Estimated by a model fitted to DFT

We ran surrogate HSE06 hybrid DFT on O on Si's site next to Sr on Si's site in α-quartz SiO2 [P3221] (remark: shallow levels aren't counted) and found that its charge-state transition level (+2/+1) referenced to the VBM is 0.77 eV. When a C-on-N substitution neighboring an Y-on-Ga substitution in alpha-GaN is calculated with ML-HSE06 hybrid DFT (remark: shallow levels aren't counted), the charge-state transition level (+5/+3) referenced to the VBM is 0.03 eV. When a Ge-on-Si substitution neighboring a Ni interstitial defect in 4H-CSi [P63mc] is calculated with estimated HSE06 hybrid DFT (remark: shallow levels aren't counted), the charge-state transition level (0/-1) referenced to the VBM is 3.01 eV. When a Be-on-Sn substitution neighboring a Ga-on-O substitution in rutile O2Sn is calculated with ML-predicted HSE06 hybrid DFT, the E_bind ((Be(Sn)-Ga(O))^+1 from Be(Sn)^-2 + Ga(O)^+3, isolated defects minus complex) is 4.59 eV. When a C-on-O substitution neighboring a Mg-on-Si substitution in O4SiZr [I41/amd] is calculated with ML-predicted HSE06 hybrid DFT, the E_bind ((C(O)-Mg(Si))^+5 from C(O)^+6 + Mg(Si)^-1, isolated defects minus complex) is 4.67 eV. When Hf on Zr's site next to P on O's site in monoclinic ZrO2 [P21/c] is calculated with surrogate HSE06 hybrid DFT, the E_bind (Fermi level at the host's own trapped hole's level, isolated defects minus complex) is 0.11 eV. We ran estimated HSE06 hybrid DFT on a B-on-Ge substitution neighboring a C interstitial defect in zinc-blende Si0.5Ge0.5 (atomically ordered alloy) and found that its E_bind ((B(Ge)-C(i))^0 from B(Ge)^-1 + C(i)^+1, isolated defects minus complex) is 1.36 eV. We ran ML-HSE06 hybrid DFT on a P-on-N substitution neighboring a Sb-on-Al substitution in 2H-AlN and found that its E_bind ((P(N)-Sb(Al))^+2 from P(N)^0 + Sb(Al)^+2, isolated defects minus complex) is 0.54 eV. When a P-on-O substitution neighboring a Sn-on-Sc substitution in cubic O3Sc2 [Ia-3] is calculated with ML-HSE06 hybrid DFT, the E_bind ((P(O)-Sn(Sc))^0 from P(O)^-1 + Sn(Sc)^+1, isolated defects minus complex) is 1.2 eV. We ran estimated HSE06 hybrid DFT on a Ca-on-Si substitution neighboring a N vacancy defect in beta-N4Si3 (remark: shallow levels aren't counted) and found that its charge-state transition level (+2/+1) referenced to the VBM is 0.28 eV. When a Nb-on-Ga substitution neighboring a Zr-on-Ga substitution in monoclinic Ga2O3 is calculated with ML-estimated HSE06 hybrid DFT (remark: shallow levels aren't counted), the charge-state transition level (+3/+2) referenced to the VBM is 2.46 eV. We ran ML-estimated HSE06 hybrid DFT on a vacancy of O next to interstitial Al in θ-Al2O3 [C2/m] and found that its E_bind ((Vac(O)-Al(i))^+5 from Vac(O)^+2 + Al(i)^+3, isolated defects minus complex) is -2.29 eV. We ran ML-estimated HSE06 hybrid DFT on an Al-on-Hf substitution neighboring a Mn interstitial defect in monoclinic HfO2 (remark: shallow levels aren't counted) and found that its charge-state transition level (+2/+1) referenced to the VBM is 2.36 eV. We ran ML-HSE06 hybrid DFT on a N-on-O substitution neighboring a Li interstitial defect in A-type La2O3 (remark: shallow levels aren't counted) and found that its charge-state transition level (+3/+1) under the CBM is 3.51 eV. We ran ML-HSE06 hybrid DFT on an Al-on-Mo substitution neighboring a Hf-on-Mo substitution in 2H-MoS2 and found that its E_bind (Fermi energy at the valence band edge, isolated defects minus complex) is 0.3 eV. We ran ML-estimated HSE06 hybrid DFT on an Ag-on-Ca substitution neighboring an O-on-F substitution in CaF2 [Fm-3m] and found that its E_bind ((Ag(Ca)-O(F))^+2 from Ag(Ca)^+1 + O(F)^+1, isolated defects minus complex) is 0.71 eV. When a Lu-on-Y substitution neighboring a Cu interstitial defect in cubic O3Y2 [Ia-3] is calculated with ML-estimated HSE06 hybrid DFT, the E_bind ((Lu(Y)-Cu(i))^+2 from Lu(Y)^0 + Cu(i)^+2, isolated defects minus complex) is 0.14 eV. We ran surrogate HSE06 hybrid DFT on interstitial Cl next to interstitial Cu in CuAu-I ordered InGaAs2 [P-4m2] (an ordered alloy) (remark: shallow levels aren't counted) and found that its charge-state transition level (+2/0) referenced to the VBM is 0.12 eV. When a F interstitial defect neighboring an O interstitial in c-In2O3 is calculated with surrogate HSE06 hybrid DFT, the E_bind (Fermi level at the host's own trapped hole's level, isolated defects minus complex) is 0.09 eV. When P(i) migration in bulk 2H-S2W (1- charge state) is calculated with ML-HSE06 hybrid DFT, the migration barrier is 1.03 eV. We ran estimated r2SCAN meta-GGA on I migration by the vacancy mechanism in ZnSe [F-43m] (zinc-blende, on Se's site, paired with a vacancy of Se, charge -1) and found that its migration barrier is 2.62 eV. We ran ML-predicted HSE06 hybrid DFT on Ga at a substitutional site neighboring Zn at a substitutional site in Ge-I and found that its E_bind ((Ga(Ge)-Zn(Ge))^-2 from Ga(Ge)^-1 + Zn(Ge)^-2 + h⁺, isolated defects minus complex) is -0.38 eV. When a Be-on-Ti substitution neighboring a Co interstitial defect in rutile (O2Ti) is calculated with ML-predicted HSE06 hybrid DFT, the E_bind (Fermi level at the host's own trapped hole's level, isolated defects minus complex) is 1.03 eV. We ran surrogate HSE06 hybrid DFT on a Be-on-Ga substitution neighboring an In-on-Ga substitution in zinc-blende GaP [F-43m] and found that its E_bind (neutral pair from neutral constituents, isolated defects minus complex) is 0.05 eV. When a Si-on-In substitution neighboring a N interstitial defect in zinc-blende InP [F-43m] is calculated with estimated HSE06 hybrid DFT, the E_bind ((Si(In)-N(i))^0 from Si(In)^+1 + N(i)^-1, isolated defects minus complex) is 1.05 eV. When Be on Zn's site next to a vacancy of Zn in InGaZnO4 [P2/m] (an ordered alloy) is calculated with ML-estimated HSE06 hybrid DFT (remark: shallow levels aren't counted), the charge-state transition level (+2/+1) referenced to the VBM is 0.32 eV. When Ru(i) migration in zinc-blende CdTe (2+ charge state) is calculated with ML-r2SCAN meta-GGA, the migration barrier is 0.85 eV. We ran estimated HSE06 hybrid DFT on a F-on-O substitution neighboring a Si-on-Sn substitution in tetragonal OSn and found that its E_bind ((F(O)-Si(Sn))^+1 from F(O)^+1 + Si(Sn)^0, isolated defects minus complex) is 0.08 eV. We ran ML-HSE06 hybrid DFT on a vacancy of C next to interstitial Fe in C [Fd-3m] and found that its E_bind ((Vac(C)-Fe(i))^-1 from Vac(C)^-1 + Fe(i)^0, isolated defects minus complex) is 7.22 eV. We ran ML-HSE06 hybrid DFT on a Se-on-N substitution neighboring a Ta-on-B substitution in h-BN (remark: shallow levels aren't counted) and found that its charge-state transition level (+3/+2) referenced to the VBM is 1.31 eV. When a P-on-Ga substitution neighboring a Te-on-As substitution in zinc-blende AsGa is calculated with estimated HSE06 hybrid DFT, the E_bind ((P(Ga)-Te(As))^+3 from P(Ga)^+2 + Te(As)^+1, isolated defects minus complex) is -0.96 eV. When an Al-on-Ge substitution neighboring a P-on-O substitution in alpha-quartz GeO2 is calculated with ML-predicted HSE06 hybrid DFT, the E_bind ((Al(Ge)-P(O))^+2 from Al(Ge)^0 + P(O)^+2, isolated defects minus complex) is 3.54 eV.